ML-r2SCAN meta-GGA predicts that ZrRh6Ge4 (No. 187) has a B/G ratio of 2.74.